Estimates for ideal, clean interfaces

{"compound": "inverse perovskite Ti3InN(110) deposited on monoclinic HfS3(001)", "method": "ML-predicted r2SCAN+rVV10", "remark": "this method failed a lab check: work of separation", "work of interfacial separation [J/m2]": 3.75}
{"compound": "AgMg(110)–NbC(001) interface", "method": "ML-predicted r2SCAN+rVV10", "remark": "this method has passed no lab check, and failed one on pairs that react", "work of separation (WoS) [J/m2]": 1.58}
{"compound": "wurtzite-stannite Cu2HgSiS4(010) deposited on trigonal Pr2O2Se(01-11)", "method": "ML-predicted r2SCAN+rVV10", "work of interfacial separation [J/m2]": 0.58}
{"compound": "P21/m ZrS3(001) on P42/mnm MgF2(110)", "method": "ML-predicted r2SCAN+rVV10", "work of interfacial separation [J/m2]": 0.19}
{"compound": "trigonal Sb2Te(0001) deposited on rutile-type RuO2(110)", "method": "ML-predicted r2SCAN+rVV10", "work of interfacial separation [J/m2]": 0.95}
{"compound": "cubic Nb3Pt(111) deposited on hexagonal BN(0001)", "method": "ML-predicted r2SCAN+rVV10", "remark": "this method failed a lab check: work of separation", "work of interfacial separation [J/m2]": 0.75}
{"compound": "MgCu2-type NdPt2(111) deposited on hexagonal LaZn5(0001)", "method": "ML-predicted r2SCAN+rVV10", "work of interfacial separation [J/m2]": 3.31}
{"compound": "hexagonal AuSn(10-10) deposited on γ-Ni(111)", "method": "ML-predicted r2SCAN+rVV10", "work of interfacial separation [J/m2]": 2.47}